# Output of a DFT surrogate for possibly hypothetical materials (not calculations)

orthorhombic Ca2LaTaN4 in Pmn21, #31 / ML-hybrid DFT (HSE06) / predicted Eg^dir (with SOC) 3.29 eV
tetragonal Ba2Y2O5 in P4/mmm, #123 / ML-GW (G0W0 from r2SCAN) / predicted Eg^dir (with SOC) 4.02 eV
orthorhombic Hf2TiS6 in Cmce, #64 / ML-hybrid DFT (HSE06) / predicted Eg^dir (with SOC) 1.16 eV
Pb3TeTi2O9 in Pmm2 / ML-GW (G0W0 from r2SCAN) / predicted Eg^dir (with SOC) 3.51 eV
rhombohedral Sn2PoBr2 in R-3m, #166 / ML-hybrid DFT (HSE06) / predicted Eg^dir (with SOC) 0.72 eV
triclinic ReTcSe4 in P-1, #2 / ML-r2SCAN+rVV10 / predicted Eg^dir (with SOC) 0.91 eV
Ga(IO3)3 in P63 / ML-hybrid DFT (HSE06) / predicted Eg^dir (with SOC) 4.95 eV
monoclinic Rb2ZnGeSe2O2 in C2, #5 / ML-hybrid DFT (HSE06) / predicted Eg^dir (with SOC) 3.55 eV
Sr3MgPdO6 in R-3c / ML-GW (G0W0 from r2SCAN) / predicted Eg^dir (with SOC) 4.50 eV
monoclinic CsCd4H3Se3Br6 in Pc, #7 / ML-r2SCAN+rVV10 / predicted Eg^dir (with SOC) 2.55 eV
monoclinic BiAsMg3 in C2/m, #12 / ML-hybrid DFT (HSE06) / predicted Eg^dir (with SOC) 0.76 eV
Mg3HgS4 in Pmn21 / ML-DFT (r2SCAN) / predicted Eg^dir (with SOC) 2.67 eV
triclinic Ge18H42O2OsP2 in P-1, #2 / ML-r2SCAN+rVV10 / predicted Eg^dir (with SOC) 2.21 eV
trigonal W(PO4)2 in P-3m1, #164 / ML-hybrid DFT (HSE06) / predicted Eg^dir (with SOC) 3.00 eV
orthorhombic AcAl(BO3)2 in Cmcm, #63 / ML-DFT (r2SCAN) / predicted Eg^dir (with SOC) 5.68 eV
monoclinic NaTlHAsO3 in C2, #5 / ML-hybrid DFT (HSE06) / predicted Eg^dir (with SOC) 4.45 eV